About these data: all values are estimated by a machine-learned model of the named method and are neither calculated nor measured. Some random noise has been added.

According to ML-predicted HSE06, the binding energy (cost of moving the two defects far apart, all species neutral) for vanadium at an interstitial site and a substitutional C atom on neighbouring sites in Si equals -0.1 eV.
Using ML-predicted HSE06, we find that the binding energy (energy released when two neutral defects form a neutral pair) for Ru on the Al sublattice with a single Cu atom replacing Al as its nearest neighbour in θ-Al2O3 is 1.0 eV.
The ML-predicted r2SCAN prediction for the film-substrate work of separation (including relaxation, with the impurity remaining on the surface where it is more stable) of the NiAl(110)/Y-ended aluminium diboride-type YB2(11-21) interface after the addition of a sheet density of 3.5e14 F atoms per cm² (remark: not checked against measurements) is 1.1 J/m².
The ML-predicted r2SCAN data give the interfacial work of separation (both surfaces relaxed, impurity retained by the one that binds it more strongly) for Rh(111) on Si-ended X1 oxyorthosilicate-type La2SiO5(010) with B at 8.1 atoms per nm² where the two meet (remark: not checked against measurements) as 1.3 J/m².
Based on ML-predicted HSE06, the defect binding energy (pair and separate parts all uncharged, positive means bound) for silicon containing one Ni atom in place of a host Si atom and one H atom in an interstitial position as nearest neighbours is estimated at about 2.2 eV.
In the case of a vacancy decorated with two C and two P on adjacent substitutional sites in Si (Fd-3m) (remark: all defects neutral), the total binding energy from ML-predicted HSE06 is about 4.9 eV.
For a system consisting of the nearest-neighbour configuration of interstitial Ta and substitutional S in germanium (remark: all defects neutral), the ML-predicted HSE06 binding energy is 1.95 eV.
The ML-predicted r2SCAN+rVV10 relaxed separation energy per unit area for Ti-ended 312 MAX-type Ti3AlC2(0001) covered first with an amount of O equivalent to 0.36 ML and then with TiN(001) (remark: this method has passed no lab check, and failed one on pairs that react) is about 1.42 J/m2.
Q: What is the ML-predicted r2SCAN+rVV10 separation energy per unit area (after relaxation, impurity kept on the side that minimizes the energy) for a film of Cu3Au(111) on rock salt-type MgO(001) with an amount of C equivalent to 0.12 ML at the interface (remark: this method failed a lab check: a work of adhesion's change between two substrates)? A: 0.6 J/m².
The ML-predicted HSE06 functional places the binding energy for the In_Ge substitutional defect and the Sc_Ge substitutional defect side by side in SiGe (remark: all defects neutral) at about 0.6 eV.
